Machine-learning estimates, not calculations

compound, theory, remark, W_sep [J/m^2]
α-Ta(100) on top of monoclinic tantalum oxynitride (100), ML-estimated r2SCAN+rVV10, this method failed a lab check: work of separation, 3
lanthanum(111) deposited on osmium dioxide (110) (rutile type), ML-estimated r2SCAN+rVV10, "this method has passed no lab check, and failed one on pairs that react", 4.44
cubic Laves phase HfMo2(100) on top of rosiaite-type lead metaantimonate (10-12), ML-estimated r2SCAN+rVV10, this method failed a lab check: work of separation, 4.21
NaCl-type neodymium monotelluride (100) on top of cubic cobalt monosilicide (110), ML-estimated r2SCAN+rVV10, -, 1.74
P42/nmc ZrO2(100) on Immm Na2PtO2(001), ML-estimated r2SCAN+rVV10, -, 1.17
cubic TiW(110) [bcc (110)] on top of monoclinic hafnium triselenide (001), ML-estimated r2SCAN+rVV10, this method failed a lab check: work of separation, 3.19
Pnma Cr3C2(001) on Fm-3m TiN(100), ML-estimated r2SCAN+rVV10, -, 2.64
bcc niobium(110) on top of orthorhombic lanthanum indate (100), ML-estimated r2SCAN+rVV10, this method failed a lab check: work of separation, 3.08
Pm-3m ZrRh3(100) on Pnnm FeAs2(101), ML-estimated r2SCAN+rVV10, this method failed a lab check: work of separation, 3.57
orthorhombic nickel monosilicide (011) on top of monoclinic Ni5Ge3(110), ML-estimated r2SCAN+rVV10, -, 3.14
Fm-3m Pd(111) on Im-3m Li(111), ML-estimated r2SCAN+rVV10, -, 3.13
orthorhombic BaAu2P4(011) on top of orthorhombic Ca3GeO(110), ML-estimated r2SCAN+rVV10, -, 1.9
fcc copper(100) on top of orthorhombic IrGe(011), ML-estimated r2SCAN+rVV10, -, 2.74
α2-Ti3Al(0001) on top of monoclinic zinc tungstate (110), ML-estimated r2SCAN+rVV10, this method failed a lab check: work of separation, 3.1
P42/nmc Nb4O5(100) on Pa-3 PdAs2(110), ML-estimated r2SCAN+rVV10, -, 2.73
face-centered cubic silver(100) on top of cubic BaNbO3(110), ML-estimated r2SCAN+rVV10, -, 1.03
P6/mmm ThNi2(10-11) on P-3m1 PtTe2(0001), ML-estimated r2SCAN+rVV10, -, 1.68
orthorhombic hafnium disilicide (021) on top of β-WP2(010), ML-estimated r2SCAN+rVV10, -, 1.71
tetragonal Pt3Ge(101) on top of rhombohedral aluminum fluoride (10-11), ML-estimated r2SCAN+rVV10, this method failed a lab check: work of separation, 0.39
P4132 Ta3Al2C(100) on Im-3m Li(100), ML-estimated r2SCAN+rVV10, -, 2.48
orthorhombic chromium monoboride (111) on top of C40 niobium digermanide (10-10), ML-estimated r2SCAN+rVV10, -, 3.54
P-62m TaN(11-20) on P4/nmm LaOCl(001), ML-estimated r2SCAN+rVV10, this method failed a lab check: work of separation, 0.33
cubic trimolybdenum silicide (100) on top of tetragonal ditantalum silicide (101), ML-estimated r2SCAN+rVV10, -, 4.95
antifluorite diiridium phosphide (100) on top of perovskite potassium magnesium hydride (100), ML-estimated r2SCAN+rVV10, this method failed a lab check: work of separation, 1.3